Task: estimate the ML-r2SCAN+rVV10 result for monoclinic Hf3HTe in P21/m, No. 11.
Answer: plasma frequency 2.67 eV

Q: What does ML-r²SCAN give for orthorhombic ZnP2 in Pna21, No. 33?
A: The shear modulus is 47.7 GPa.

Q: What does ML-HSE06 give for cubic CuCo4GaSe8 in F-43m, No. 216?
A: The electronic permittivity is 12.9.

Q: What does an ML model of a dielectric-dependent hybrid + SOC give for the PbZr0.75Ti0.25O3/Sr0.5Pb0.5Zr0.75Ti0.25O3 heterojunction, pseudomorphic on Sr0.5Pb0.5TiO3(001) (remark: this method failed a lab check)?
A: The hole barrier from the first layer into the second is 0.00 eV.